Approximate values from a learned model for known or invented materials (not first-principles results).

We ran ML-r2SCAN+rVV10 with HSE06 band edges on a Sb(0001)/NaHF<sub>2</sub>(01-12) Schottky contact (remark: this method failed a lab check) and found that its electron barrier is 3.8 eV.

When a CuAl<sub>2</sub>(211)/BiScO<sub>3</sub>(010) Schottky contact is calculated with ML-r2SCAN+rVV10 with HSE06 band edges (remark: this method failed a lab check), the electron barrier is 0.5 eV.

We ran ML-r2SCAN+rVV10 with HSE06 band edges on a TaIr<sub>3</sub>(111)/ZnPdF<sub>6</sub>(01-12) Schottky contact (remark: this method failed a lab check) and found that its electron barrier is 0.7 eV.

We ran ML-r2SCAN+rVV10 with HSE06 band edges on an Au(111)/cubic SrHfO<sub>3</sub>(110) Schottky contact (remark: this method failed a lab check) and found that its electron barrier is 2.5 eV.